{"formula": "Mg2CuSn", "sg": "P2_1/m", "xc": "ML-DFT (r2SCAN)", "predicted E_gap [eV]": 0.00}
{"formula": "In0.5625Ga0.4375As0.8125Sb0.1875–InxGa1−xAs (x = 0.75) heterointerface, (001) orientation, at the in-plane lattice constant of In0.25Ga0.75As", "xc": "ML-HSE06 with spin–orbit coupling", "remark": "this method failed a lab check", "valence band lineup (first layer measured from the second layer) [eV]": 0.23}
{"formula": "Ga2P2Se4S3", "sg": "P321", "xc": "ML-DFT (r2SCAN)", "direction-averaged phonon thermal conductivity of the isotopically pure crystal at 300 K from the Boltzmann transport equation with r2SCAN [W/mK]": 2.13}
{"formula": "44.9Bi2O3·34.8ZrO2·20.3HfO2 glass", "xc": "ML-r2SCAN with HSE06's shift", "remark": "a learned potential made the glass; this method failed a lab check", "predicted Tauc optical gap [eV]": 3.39}
{"formula": "CdSiS3", "sg": "R-3", "xc": "ML-optB86b-vdW", "formation energy [eV atom⁻¹]": -0.60}
{"formula": "indium in iridium at 800 K", "xc": "ML-DFT (r2SCAN)", "grain-boundary segregation free energy ΔG_seg [eV]": -0.78}
{"formula": "amorphous Co48Ti37Si15 oxide", "xc": "ML-r2SCAN with HSE06's shift", "remark": "a learned potential made the glass; this method failed a lab check", "predicted Tauc optical gap [eV]": 4.04}
{"formula": "TiSi2(010) (Fddd) on a MgGeAs2(100) substrate", "xc": "ML-r2SCAN+rVV10 with HSE06 band edges", "remark": "this method failed a lab check", "electron Schottky barrier [eV]": 0.88}
{"formula": "Ti2PdAs", "sg": "P4/mmm", "xc": "ML-DFT (r2SCAN)", "plasma frequency [eV]": 3.73}
{"formula": "Na2SbBr5", "sg": "P-1", "xc": "ML-r2SCAN+rVV10", "elastic shear modulus [GPa]": 7.1}
{"formula": "Ge25As22Te11S42 glass", "xc": "ML-r2SCAN+rVV10", "remark": "a learned potential made the glass", "ρ [g/cm3]": 3.74}
{"formula": "Ta(100)–1L-MoTe2 interface", "xc": "ML-r2SCAN+rVV10 with HSE06 band edges", "remark": "this method failed a lab check", "electron Schottky barrier [eV]": 0.67}
{"formula": "BeZn2N2", "sg": "P-3m1", "case": "interstitial H", "xc": "ML-r2SCAN with HSE06 band edges", "remark": "further charges may be stable", "transition level ε(+/0) measured from the VBM [eV]": 1.54}
{"formula": "La4Co3", "sg": "I-43d", "xc": "ML-DFT (r2SCAN)", "remark": "without LO-TO splitting", "highest Γ-point phonon frequency [1/cm]": 160}
{"formula": "SrRhGaTiO6(0 0 1) slab", "sg": "P2_1/m", "xc": "ML-DFT (r2SCAN)", "E_vac − E_VBM [eV]": 3.81}
{"formula": "Rh2Sn/Si(111) stack, with interfacial Al", "xc": "ML-DFT (r2SCAN)", "interfacial energy σ [J m-2]": -0.83}
{"formula": "NbV3Ga2", "sg": "C2/m", "xc": "ML-DFT (r2SCAN)", "plasma frequency [eV]": 2.30}
{"formula": "NiSi2(110)–1L-PtSe2 interface", "xc": "ML-r2SCAN+rVV10", "ideal work of separation (unrelaxed) [J m-2]": 0.50}
{"formula": "Hg2Be3Te5", "sg": "Cmc2_1", "xc": "ML-DFT (r2SCAN)", "formation energy [eV atom⁻¹]": -0.33}
{"formula": "Hf3PtN(1 0 1) slab", "sg": "Pnma", "xc": "ML-DFT (r2SCAN)", "surface energy γ [J m-2]": 2.23}
{"formula": "BaMg2Al2N4", "sg": "P4/m", "xc": "ML-hybrid DFT (HSE06)", "high-frequency dielectric constant": 4.97}
{"formula": "Rh(001) on corundum-structured In2O3(01−12)", "xc": "ML-r2SCAN+rVV10 with HSE06 band edges", "electron Schottky barrier [eV]": 0.03}
{"formula": "Ta(110) on LiGaO2(010) (β-NaFeO2 structure)", "xc": "ML-r2SCAN+rVV10 with HSE06 band edges", "electron Schottky barrier [eV]": 0.88}
{"formula": "AlxIn1−xSb (x = 0.125)–In0.0625Al0.875Ga0.0625As heterointerface, (001) orientation, at the in-plane lattice constant of GaP", "xc": "ML-HSE06 with spin–orbit coupling", "remark": "this method failed a lab check", "conduction band lineup (second layer measured from the first layer) [eV]": 0.43}
{"formula": "Hf2Th26PtN29", "sg": "Cmcm", "xc": "ML-DFT (r2SCAN)", "predicted E_gap [eV]": 0.00}
{"formula": "Li3Ti2Ga", "sg": "Fddd", "xc": "ML-DFT (r2SCAN)", "B_0 [GPa]": 50.1}
{"formula": "Sc6MgRu5", "sg": "Immm", "xc": "ML-DFT (r2SCAN)", "B_0 [GPa]": 125}
{"formula": "La2CrGa3Ge2Pd", "sg": "Pm", "xc": "ML-DFT (r2SCAN)", "formation energy [eV atom⁻¹]": -0.65}
{"formula": "La6Al2CO", "sg": "Fm-3m", "xc": "ML-DFT (r2SCAN)", "intrinsic resistivity at 300 K [uOhm cm]": 50}
{"formula": "Cs3KAg2P2", "sg": "Pm", "xc": "ML-r2SCAN+rVV10", "hole effective mass m_h* [m0]": 2.73}
{"formula": "Si22F14", "sg": "P2_1/c", "xc": "ML-r2SCAN+rVV10", "elastic shear modulus [GPa]": 25.1}
{"formula": "BeCdTe2", "sg": "R3m", "xc": "ML-HSE06+D3", "high-frequency dielectric constant": 7.04}